Values estimated by a neural network (not calculations)

Calculations on the junction between Al0.8125In0.1875P and Ga0.8125In0.1875As (substrate: MgS0.8125Se0.1875(110)) with ML-HSE06 + SOC (remark: this method failed a lab check) yield a VBO (first layer relative to the second layer) of -0.90 eV. Calculations on SrSm2Ga2O7 (I4/mmm, #139) with ML-r2SCAN yield an effective mass (holes) of 1.48 mₑ. With ML-r2SCAN+U and HSE06, we obtain for perovskite InCrO3 a low-frequency dielectric constant of 23.8. With ML-HSE06 + SOC, we obtain for the junction between In0.3125Ga0.6875As0.5625P0.4375 and AlSb0.8125As0.1875 (substrate: AlAs(110)) (remark: this method failed a lab check) a CBO (second layer relative to the first layer) of -0.10 eV. With ML-DD-RSH-CAM, we obtain for Sn_Ga in BiGaWO6 (P312, #149) (remark: further charges may be stable) a (+/0) CTL above the VBM of 2.91 eV. Calculations on CaZn2O3 (Cmmm, #65) with ML-r2SCAN (remark: without LO-TO splitting) yield a maximum zone-center phonon frequency (no LO-TO splitting) of 552 cm^-1. Calculations on La2Zr2CuSn8 (I4mm, #107) with ML-r2SCAN+rVV10 yield a predicted bandgap energy of 0.00 eV. With ML-r2SCAN+rVV10 with HSE06 band edges, we obtain for I41/amd TiO2(112) on P213 OsSi(110) a VBO (film relative to the substrate) of -3.26 eV. Calculations on C11H6AgNO4 (P-1, #2) with ML-r2SCAN+rVV10 yield a predicted bandgap energy of 2.05 eV. Calculations on a (011) slab of Ba2Mn2Mo3S6O26 (P1, #1) with ML-r2SCAN yield an ionization potential of 5.36 eV. With ML-r2SCAN, we obtain for the (11-20) surface of Ca3Au5Zn6 (R3m) a WF of 3.75 eV. Calculations on interstitial Al in Hf17Al3V3Tc2O50 (R3m) with ML-HSE06 (remark: further charges may be stable) yield a (+/0) CTL above the VBM of 2.45 eV. With ML-r2SCAN+rVV10, we obtain for an orthorhombic CdP2 (100)/hexagonal NbN (10-10) junction (remark: this method failed a lab check) a work per unit area to separate the interface into two free surfaces of 0.84 J/m². With ML-r2SCAN+rVV10 with HSE06 band edges, we obtain for Zn (0001)/orthorhombic perovskite-structured YAlO3 (010) an n-type Schottky barrier height of 3.48 eV. With ML-r2SCAN+rVV10, we obtain for Na2MnGe2S6 (Cc, #9) an average LTC at 300 K excluding isotope scattering, from r2SCAN Boltzmann transport calculations of 0.87 W m⁻¹ K⁻¹. Calculations on a single molybdenum impurity atom in fcc Cu with ML-r2SCAN yield a solution energy E_sol (elemental solute reference) of 2.04 eV. Calculations on Li3Sc3Cr2Se8S (I4mm) with ML-r2SCAN+rVV10 yield an average LTC at 300 K excluding isotope scattering, from r2SCAN Boltzmann transport calculations of 4.3 W m⁻¹ K⁻¹. Calculations on Mg8V15O29(SbO3) (P1) with ML-r2SCAN+U yield a formation energy per atom of -2.61 eV atom⁻¹. With ML-r2SCAN, we obtain for Na2FeOsO6 (C2/m) a predicted bandgap energy of 0.00 eV. Calculations on La3Y8Sc4Pd15 (P-6m2) with ML-r2SCAN yield a formation energy per atom of -0.84 eV atom⁻¹. Calculations on amorphous Cu55Y22Al19Zr4 oxide with ML-r2SCAN+rVV10 (remark: a learned potential made the glass) yield an energy of formation ΔEf of -2.44 eV atom⁻¹. With ML-HSE06, we obtain for KAgHfTe3 (P21/m, #11) a predicted bandgap energy of 0.76 eV. With ML-r2SCAN, we obtain for BaAu3Te3 (P63/m) a compression modulus of 35.6 GPa. With ML-r2SCAN+rVV10, we obtain for Cmc21 Al4CO4(110) on P213 FeSi(110) (remark: this method failed a lab check) a work per unit area to separate the interface into two free surfaces of 1.40 J/m². With ML-HSE06, on the structure from r2SCAN, we obtain for Mn3WO6 (R-3, #148) a high-frequency relative permittivity of 4.80. With ML-r2SCAN, we obtain for Gd2Ti4O11 (C2/c, #15) (temp. 300 K) a monoisotopic lattice thermal conductivity of 3.02 W m⁻¹ K⁻¹. With ML-r2SCAN+rVV10, we obtain for the (111) surface of Rb2SrP2Se7 (C2/c) an ionization potential of 4.89 eV. Calculations on As on S's site in CsPO2S (P-1) with an ML model of the study of a defect (r2SCAN, against HSE06's band edges) (remark: further charges may be stable) yield an energy of formation of the defect with the Fermi energy at the gap centre, in the growth limit that favours it of 1.73 eV. With ML-r2SCAN, we obtain for Ga/Ir site exchange in Ir5InGa4 (P4/mmm, #123) (charge: 0) a total energy change on exchanging the positions of two nearby atoms of 1.70 eV. With ML-r2SCAN, we obtain for the (102) surface of AlTaSiO5 (Pnma) an ionization potential of 4.87 eV. With ML-r2SCAN and r2SCAN+rVV10, we obtain for RbTl2F3 (Cmcm, #63) a low-frequency dielectric constant of 11.1. With ML-r2SCAN, we obtain for ScTa2V (P-3m1, #164) a free-carrier plasma frequency of 3.02 eV.